Machine-learning estimates, not calculations

1. cubic Sc2O3 (Ia-3), single Mn atom replacing Sc in the first coordination shell of a single C atom replacing O: surrogate HSE06 binding energy (positive if they attract) (C_O(+6) + Mn_Sc(0) → C_O–Mn_Sc(+6)) 1.09 eV
2. zinc-blende ZnS, P_S-Se_S pair: ML-HSE06 fixed-charge binding energy (q = +1) 0.25 eV
3. diamond-cubic Ge (Fd-3m), nearest-neighbor pair of S replacing a Ge atom and Ca substituting for Ge: ML-predicted HSE06 binding energy (attraction positive) for Ca_Ge(-2) + S_Ge(+2) → Ca_Ge–S_Ge(0) 2.21 eV
4. anatase TiO2, nearest-neighbour pair of interstitial Ni and Ga substituting for Ti: ML-predicted HSE06 binding energy of the neutral pair 2.97 eV
5. HfZrO4 (Pc), Y substituting for Zr and an empty Zr lattice site on neighbouring sites, an ordered alloy: ML-estimated HSE06 association energy for Y_Zr(-1) + v_Zr(0) → Y_Zr–v_Zr(-1) 0.38 eV
6. rock-salt MgO, Al_Mg substitution next to S substituting for O: surrogate HSE06 fixed-charge binding energy (q = +3) -0.57 eV
7. diamond, one Ni atom in an interstitial position and one Ge atom in place of a host C atom side by side: ML-HSE06 neutral-state association energy 0.24 eV
8. quartz-type GeO2, Na_i defect paired with a vacant Ge site at nearest-neighbour distance: ML-estimated HSE06 fixed-charge binding energy (q = -1) 3.04 eV
9. hafnon, HfSiO4, complex of substitutional boron on the hafnium sublattice and magnesium in place of one hafnium atom: ML-estimated HSE06 reaction energy gain for B_Hf(0) + Mg_Hf(-1) → B_Hf–Mg_Hf(-1) 1.26 eV
10. β-Si3N4, complex of cadmium substituting for silicon and an O_i interstitial: surrogate HSE06 stabilization energy of the pair in Cd_Si(-1) + O_i(0) → Cd_Si–O_i(-1) 0.73 eV
11. Si-I, pair made of a Na interstitial and a vanadium interstitial: ML-estimated hybrid DFT (HSE06) association energy ((Naᵢ-vanadiumᵢ)⁺² from Naᵢ⁺¹ + vanadiumᵢ⁺¹, positive if bound) -0.06 eV
12. β-Ga2O3, Cl substituting for O paired with interstitial Na: surrogate HSE06 binding energy for Cl_O(+1) + Na_i(+1) → Cl_O–Na_i(+2) -0.34 eV
13. zinc-blende ZnTe, interstitial Be and Ge on the Zn sublattice on neighbouring sites: ML-estimated HSE06 defect-pair binding energy for Ge_Zn(0) + Be_i(0) → Ge_Zn–Be_i(0) 0.45 eV
14. baddeleyite-type HfO2, nearest-neighbor pair of a Ta_Hf substitution and a B atom occupying a Hf site: estimated HSE06 binding energy (Fermi level at the host's own trapped hole's level) -0.08 eV
15. wurtzite GaN (P63mc), B_Ga substitutional defect as a nearest neighbour of one O atom in an interstitial position: ML-HSE06 complex binding energy for total charge 0 0.92 eV
16. monoclinic ZrO2 (P21/c), La_Zr-Na_Zr pair: surrogate HSE06 binding energy at E_F = the conduction band's bottom -0.33 eV
17. 4H-SiC, nearest-neighbor pair of S substituting for Si and an As_Si substitution: estimated HSE06 charge-conserving binding energy for As_Si(+1) + S_Si(0) → As_Si–S_Si(+1) 0.39 eV
18. zinc-blende InP (F-43m), Hf at an In site beside an As_In substitution: ML-estimated HSE06 binding energy when E_F lies at the valence band's top -0.52 eV
19. zinc-blende GaP, Li_i defect and a single Sn atom replacing Ga on neighbouring sites: ML-predicted HSE06 charge-neutral pair binding energy 0.01 eV
20. SiGe, ordered as zinc blende (the real alloy is random), Cr_Si-Be_i complex: estimated HSE06 binding energy (positive if they attract) (between neutral defects) 0.5 eV
21. hexagonal La2O3, Mg-on-La substitution adjacent to Ge substituting for La: surrogate HSE06 charge-conserving binding energy for Ge_La(-1) + Mg_La(-1) → Ge_La–Mg_La(-2) 0.15 eV
22. α-Al2O3, Fe on Al's site next to Si on Al's site: ML-predicted HSE06 binding energy with the Fermi level at the conduction band's bottom -0.23 eV
23. bixbyite In2O3 (Ia-3), complex of the Ga-on-In substitution and the In monovacancy at nearest-neighbour separation: ML-predicted HSE06 binding energy, neutral complex from neutral partners 0.35 eV
24. c-BN, substitutional Na on the B site immediately neighbouring In on the B sublattice: ML-estimated HSE06 energy gain upon In_B(+1) + Na_B(+1) → In_B–Na_B(+2) 0.94 eV
25. InGaZnO4 (P2/m), single Ta atom replacing In immediately neighbouring the Na_Zn substitutional defect, an ordered alloy: ML-HSE06 binding energy (Fermi level at the valence band's top) 0.2 eV
26. quartz (SiO2) (P3221), first-neighbour pair formed by a single O interstitial and Se substituting for O: ML-HSE06 energy gain upon Se_O(0) + O_i(-2) → Se_O–O_i(-2) 0.88 eV
27. bulk 2H-MoS2, F atom at an interstitial site next to interstitial N: surrogate HSE06 binding energy associated with F_i(-1) + N_i(+1) → F_i–N_i(0) 1.03 eV
28. wurtzite AlN, Sb on Al's site next to Sn on Al's site: ML-HSE06 complex binding energy for total charge +3 -1.09 eV
29. zinc-blende ZnSe (F-43m), complex of lithium at a zinc site and a beryllium atom at an interstitial site: ML-HSE06 binding energy of the +1 complex 1.23 eV
30. CuAu-I ordered InGaAs2, Cl_As-Ge_In complex, an ordered alloy: surrogate HSE06 binding energy (attraction positive) for Cl_As(0) + Ge_In(+1) → Cl_As–Ge_In(+1) 0.38 eV
31. zinc-blende GaAs (F-43m), Te in place of one As atom beside Hf replacing a Ga atom: ML-predicted HSE06 reaction energy gain for Hf_Ga(+1) + Te_As(+1) → Hf_Ga–Te_As(+2) -0.36 eV
32. rutile SnO2, Zn on Sn's site next to interstitial K: surrogate HSE06 association energy for Zn_Sn(-1) + K_i(+1) → Zn_Sn–K_i(0) 1.02 eV